Cu₂Gd (space group P6/mmm), (0001) facet by ML-DFT-r2SCAN → γ_surf 1.33 J m⁻²